Machine-learning estimates for materials that may not exist (not first-principles results)

aluminum germanium oxynitride glass (Ge/(Al+Ge) = 0.38, N/(N+O) = 0.39)
functional: ML-r2SCAN
remark: a learned potential made the glass
formation energy per atom (ΔE$_{f}$): -2.0 eV/atom

amorphous La64Si24Sr6Y6 oxynitride with 15% N
functional: ML-r2SCAN
remark: a learned potential made the glass
formation energy per atom (ΔE$_{f}$): -3.1 eV/atom

Si$_{0.72}$La$_{0.23}$Al$_{0.05}$O$_{1.86}$ glass
functional: ML-r2SCAN
remark: a learned potential made the glass
formation energy per atom (ΔE$_{f}$): -3.1 eV/atom

Si$_{0.96}$Ti$_{0.04}$O$_{x}$ glass
functional: ML-r2SCAN
remark: a learned potential made the glass
formation energy per atom (ΔE$_{f}$): -2.9 eV/atom